## P63/mmc Ru(10-10) on P6/mmm MgB2(10-11)
ML-r²SCAN+rVV10 results
remark: this method failed a lab check
work of separation W_sep: 3.96 J m-2

## monoclinic PuSrNa2Cl8 (space group P2/m)
ML-r²SCAN+rVV10 results
electron effective mass m*: 20.9 m0

## monoclinic SnAs2 (space group P2_1/c), As vacancy (V_{As}), growth conditions most conducive to defect formation
ML-r²SCAN with HSE06 band edges results
remark: further charges may be stable
formation energy for EF in the middle of the band gap: 1.41 eV

## LaYAlSi (space group Amm2)
ML-r2SCAN meta-GGA results
bulk modulus K: 68 GPa

## In0.5Ga0.5As/In0.5Al0.5As0.9375Sb0.0625 heterojunction on InP(001)
ML-HSE06 + SOC results
remark: this method failed a lab check
valence band offset (first layer relative to the second layer): 0.17 eV

## TiC on GaN(000-1)
ML-r²SCAN with HSE06 band edges results
remark: this method failed a lab check
Ec − EF at the interface: 0.13 eV

## In0.5Ga0.5As/In0.3125Al0.5Ga0.1875P on ZnSe(001)
ML-HSE06 + SOC results
remark: this method failed a lab check
valence band offset (first layer relative to the second layer): 0.91 eV

## monoclinic GdCu2S4O16 (space group C2/m)
ML-r2SCAN meta-GGA results
formation energy per atom: -1.54 eV/atom

## β-Al0.75In0.25GaO3/β-Al0.25In0.5Ga1.25O3 heterojunction on β-Al0.75In0.25GaO3(010)
an ML model of a dielectric-dependent hybrid + SOC results
remark: this method failed a lab check
conduction band offset (second layer relative to the first layer): -0.82 eV

## tetragonal AgCu6 (space group I4/mmm)
ML-r2SCAN meta-GGA results
free-carrier plasma frequency: 8.54 eV

## tetragonal TbPO4 (space group I4_1/amd), Zr substitutional on Tb (Zr_{Tb})
ML-r²SCAN with HSE06 band edges results
remark: further charges may be stable; 4f levels left out
trap level Et − Ev (+/0): 5.11 eV

## Lu/Si(110) stack, with La segregated at the interface
ML-r2SCAN meta-GGA results
energy per unit interface area: -1.72 J m-2

## amorphous SiO2/HfO2 with an oxide layer of 75% B and 25% Al
ML-r2SCAN meta-GGA results
remark: a learned potential made the glass; this method failed a lab check; the HfO2 is largely crystalline
Vth change: -0.107 V

## tetragonal AuLuO4(102) slab (space group P-42_1m)
ML-r2SCAN meta-GGA results
surface formation energy: 1.31 J m-2

## orthorhombic Au5LaSi2 (space group Immm)
ML-r2SCAN meta-GGA results
free-carrier plasma frequency: 4.70 eV

## Zr3Si2S (space group Pmmn)
ML-r²SCAN+rVV10 results
bulk modulus K: 139 GPa